Machine-learning estimates, not calculations

Pnma LaYO3(100) on F-43m LiAlGe(110) | ML-r2SCAN+rVV10 | separation work 1.7 J/m^2
Ga2O3(010) (β-gallia structure)–Os(0001) interface | ML-r2SCAN+rVV10 (remark: this method failed a lab check: a work of adhesion's change between two substrates) | ideal work of separation (W_sep) 2.2 J/m^2